According to ML-DFT (r2SCAN), triclinic Li1 O4 Ta1 Zn1 (space group No. 2) has a static relative permittivity of 12.0.